ML-r²SCAN+rVV10 gives Tl3GaSb4 (space group Pm, monoclinic) an interband ε2 (1.5 eV) of 31.5.
ML-r²SCAN+rVV10 gives Fr2HgI2F2 (space group I4/mmm) a predicted least direct gap with spin-orbit coupling of 2.20 eV.
ML-r²SCAN with HSE06 band edges gives N on the S site (N_S) in AgCd2AlS4 (space group I-42m, tetragonal) (in the growth limit that most favours this defect) (remark: further charges may be stable) a formation energy with Fermi level at valence band top (charge 0) of 3.60 eV.
ML-r²SCAN gives RuPt5 (space group P4/mmm, tetragonal) a Debye temperature of the mean phonon frequency of 246 K.
ML-r²SCAN gives RhGeNbO6 (space group P4_2nm, tetragonal) (T = 300 K) a median speed (heat carriers) of 3.81 km/s.
ML-r²SCAN predicts that ordered Al2.5Ga0.5Au2 (space group P4/mmm, tetragonal) has a plasmonic quality −ε1/ε2 at 633 nm of 1.11.
ML-r²SCAN predicts that LaPd2Ga5 (space group Immm, orthorhombic) has a states at Fermi level of 0.303 per eV per atom.
ML-r²SCAN gives a (0 1 1)-oriented surface of Li(H3AsO4)(H2AsO4) (space group P2_1/c, monoclinic) a tensile surface stress averaged over directions of 0.16 N/m.